ML-r2SCAN+U gives NiBaCs<sub>2</sub>F<sub>6</sub> (Fm-3m, cubic) a ΔE to next VB (same spin) of 0.000 eV. ML-r2SCAN+U predicts that In4MoWO10 (P1) has a ΔE to next VB (same spin) of 0.285 eV. ML-r2SCAN+rVV10 gives Li2Pb2NpO6 (P-3) a ΔE to next VB (same spin) of 0.349 eV. ML-r2SCAN+rVV10 gives LaCeH<sub>8</sub>C<sub>8</sub>Cl<sub>2</sub>O<sub>4</sub> (P-1, triclinic) a ΔE to next VB (same spin) of 0.080 eV. ML-DFT-r2SCAN predicts that RuLu<sub>3</sub>O<sub>7</sub> (Amm2, orthorhombic) has a ΔE to next VB (same spin) of 0.004 eV. ML-r2SCAN+U predicts that In<sub>2</sub>CuLiO<sub>6</sub> (Cm, monoclinic) has a ΔE to next VB (same spin) of 0.103 eV. ML-r2SCAN+U+rVV10 predicts that In<sub>2</sub>Ru<sub>2</sub>RbCl<sub>7</sub> (C2/m, monoclinic) has a ΔE to next VB (same spin) of 0.052 eV. ML-r2SCAN+U+rVV10 predicts that Cu<sub>5</sub>Co<sub>3</sub>Mn<sub>2</sub>Rb<sub>10</sub>F<sub>30</sub> (P-1, triclinic) has a ΔE to next VB (same spin) of 0.119 eV. ML-r2SCAN+U predicts that TaCrScO<sub>6</sub> (P4<sub>2</sub>nm, tetragonal) has a ΔE to next VB (same spin) of 0.003 eV. ML-r2SCAN+U gives MnNaF<sub>6</sub> (P-1, triclinic) a ΔE to next VB (same spin) of 0.093 eV. ML-DFT-r2SCAN gives Rb3UO4 (Cmmm) a ΔE to next VB (same spin) of 1.176 eV. ML-DFT-r2SCAN predicts that NaIrCr2O8 (P-3) has a ΔE to next VB (same spin) of 0.181 eV. ML-r2SCAN+U predicts that Nb<sub>2</sub>CeCsO<sub>7</sub> (P4/mmm, tetragonal) has a ΔE to next VB (same spin) of 1.426 eV. ML-r2SCAN+U+rVV10 predicts that ReMgF<sub>6</sub> (C2/m, monoclinic) has a ΔE to next VB (same spin) of 0.021 eV. ML-r2SCAN+U+rVV10 predicts that MnRb<sub>3</sub>H<sub>5</sub> (I4/mcm, tetragonal) has a ΔE to next VB (same spin) of 0.118 eV. ML-DFT-r2SCAN predicts that Gd<sub>2</sub>Ac<sub>2</sub>Si<sub>3</sub>S<sub>12</sub> (P-42m, tetragonal) has a ΔE to next VB (same spin) of 0.005 eV.